ML estimates for materials that may not exist (not calculations)

Formula; Functional; Remark; Rigid work of separation [J m⁻²]
Ta3Tl on amorphous SiO2; ML-r2SCAN meta-GGA; a learned potential made the glass; 0.65
BiTi deposited on ZrO2; ML-r2SCAN meta-GGA; a learned potential made the glass; 1.41
crystalline MoLuN2 deposited on ZrO2, with 2 interfacial O atoms per nm²; ML-r2SCAN meta-GGA; a learned potential made the glass; 4.18
crystalline IrW deposited on HfO2, with 2 interfacial O atoms per nm²; ML-r2SCAN meta-GGA; a learned potential made the glass; 2.91
crystalline NbMoCo2 deposited on HfSiO4, with 2 interfacial O atoms per nm²; ML-r2SCAN meta-GGA; a learned potential made the glass; 1.93
crystalline PbZrC2 deposited on Al2O3; ML-r2SCAN meta-GGA; a learned potential made the glass; 0.96
Al3Lu deposited on ZrO2, with 7 interfacial O atoms per nm²; ML-r2SCAN meta-GGA; a learned potential made the glass; 3.46
TaSc on amorphous Al2O3; ML-r2SCAN meta-GGA; a learned potential made the glass; 4.06
crystalline Zn deposited on HfO2, with 2 interfacial O atoms per nm²; ML-r2SCAN meta-GGA; a learned potential made the glass; 1.91
Ni3Sb deposited on ZrO2; ML-r2SCAN meta-GGA; a learned potential made the glass; 0.59
crystalline Ta3ScN4 deposited on HfO2, with 4.5 interfacial O atoms per nm²; ML-r2SCAN meta-GGA; a learned potential made the glass; 4.95
Y3Ir deposited on Al2O3, with 7 interfacial O atoms per nm²; ML-r2SCAN meta-GGA; a learned potential made the glass; 2.87